tetragonal Al2PI2Br (I-42d) by ML-r2SCAN meta-GGA → bulk modulus B0 19.4 GPa
(100) cubic AsAuTe surface (P213) by ML-RPBE → RPBE adsorption energy of H 0.22 eV
CdTe(110) with a ScSi overlayer by ML-r2SCAN meta-GGA → interface energy per unit area 0.06 J m-2
Cmcm TiSi2(021) on Pnma TaVO5(100) by ML-r2SCAN+rVV10 with HSE06 band edges (remark: this method failed a lab check) → barrier height ΦBn 0.03 eV